Learned estimates of DFT results.

Ti4Ba2O9F2 (C2/m, no. 12), lanthanum incorporated on the barium sublattice, optimal growth conditions for forming the defect by ML-r2SCAN with HSE06 band edges (remark: further charges may be stable) => formation energy with Fermi level in mid gap -1.51 eV
Sr3Lu4O9 (R32), Sr on O's site, in the growth that favours it most by ML-r2SCAN with HSE06 band edges (remark: further charges may be stable) => formation energy with Fermi level in mid gap 1.11 eV
PbSe (Fm-3m), Na on Pb's site, in the growth that favours it most by ML-r2SCAN+rVV10 with HSE06 band edges (remark: further charges may be stable) => formation energy with Fermi level in mid gap -0.33 eV
HfAg2F6 (P2_1/c, no. 14), sulfur incorporated on the fluorine sublattice, optimal growth conditions for forming the defect by ML-r2SCAN with HSE06 band edges (remark: further charges may be stable) => formation energy with Fermi level in mid gap 2.61 eV
ZnCd5O6 (C2/m, no. 12), hydrogen at an interstitial site by an ML model of the study of a defect (r2SCAN, against HSE06's band edges) (remark: further charges may be stable) => defect's formation energy in mid-gap, under the growth that favours it -0.45 eV
Ge2SiO6 (Cm), O vacancy, in the growth that favours it most by ML-r2SCAN with HSE06 band edges (remark: further charges may be stable) => formation energy with Fermi level in mid gap 0.75 eV
distrontium cerium oxide (R3m, no. 160), missing cerium atom, optimal growth conditions for forming the defect by ML-r2SCAN with HSE06 band edges (remark: further charges may be stable) => formation energy with Fermi level in mid gap 4.38 eV
Gd3InTePb5S10 (C2/c, no. 15), fluorine incorporated on the gadolinium sublattice, optimal growth conditions for forming the defect by ML-r2SCAN with HSE06 band edges (remark: further charges may be stable) => formation energy with Fermi level in mid gap 1.29 eV
UPdNaSe3 (P-6c2, no. 188), bromine incorporated on the selenium sublattice, optimal growth conditions for forming the defect by ML-r2SCAN+rVV10 with HSE06 band edges (remark: further charges may be stable) => formation energy with Fermi level in mid gap 0.71 eV
Li4LaYZrO7 (Pnma), Y on La's site, in the growth that favours it most by ML-r2SCAN with HSE06 band edges (remark: further charges may be stable) => formation energy with Fermi level in mid gap 0.25 eV
Rh2O3(II)-type aluminum(III) oxide, beryllium incorporated on the aluminum sublattice by an ML model of the study of a defect (r2SCAN, against HSE06's band edges) (remark: further charges may be stable) => defect's formation energy in mid-gap, under the growth that favours it 1.41 eV
Al2MoO6 (P42/mnm), Cl on O's site, in the growth that favours it most by ML-r2SCAN with HSE06 band edges (remark: further charges may be stable) => formation energy with Fermi level in mid gap 1.63 eV